Machine-learning estimates, not calculations

ML-estimated r2SCAN+rVV10 run on W(100) [Im-3m] on top of Nd(0001) [P63/mmc] finished: work of separation = 3.45 J/m²
ML-estimated r2SCAN+rVV10 run on LaZn(111) [Pm-3m] on top of CaSnO3(0001) [R-3] (remark: this method failed a lab check: work of separation) finished: work of separation = 1.49 J/m²
ML-estimated r2SCAN+rVV10 run on BaSnO3(100) [Pm-3m] on top of InSb(100) [F-43m] finished: work of separation = 1.14 J/m²
ML-estimated r2SCAN+rVV10 run on Nb(110) [Im-3m] on top of Ba2NF(10-14) [R-3m] (remark: this method failed a lab check: work of separation) finished: work of separation = 1.61 J/m²
ML-estimated r2SCAN+rVV10 run on PdCoO2(01-15) [R-3m] on top of Sb(0001) [R-3m] finished: work of separation = 1.77 J/m²
ML-estimated r2SCAN+rVV10 run on SiTe2(10-10) [P-3m1] on top of TaN(10-10) [P-62m] finished: work of separation = 2.28 J/m²
ML-estimated r2SCAN+rVV10 run on Pd7Se2(10-1) [P21/c] on top of In2S3(001) [I41/amd] (remark: this method failed a lab check: work of separation) finished: work of separation = 1.19 J/m²
ML-estimated r2SCAN+rVV10 run on HfIr3(110) [Pm-3m] on top of CaS(100) [Fm-3m] (remark: this method failed a lab check: work of separation) finished: work of separation = 1.61 J/m²
ML-estimated r2SCAN+rVV10 run on Zr3AlN(001) [Cmcm] on top of YNi2(111) [Fd-3m] finished: work of separation = 2.86 J/m²
ML-estimated r2SCAN+rVV10 run on P6/mmm HfB2(10-11) on Fm-3m HfC(100) finished: work of separation = 2.61 J/m²
ML-estimated r2SCAN+rVV10 run on PrHg(110) [Pm-3m] on top of PrAlO3(10-14) [R-3c] (remark: this method failed a lab check: work of separation) finished: work of separation = 1.34 J/m²
ML-estimated r2SCAN+rVV10 run on Mo2N(001) [I41/amd] on top of NbRuSb(110) [F-43m] (remark: this method failed a lab check: work of separation) finished: work of separation = 3.01 J/m²